Machine-learning estimates for known or invented materials (not first-principles results).

CaAgScS3 (space group P21/m), Fe on Sc's site, in the growth that favours it most / ML-r2SCAN with HSE06 band edges (remark: further charges may be stable) / defect formation energy of the 0 charge state for E<sub>F</sub> at the valence band edge 0.68 eV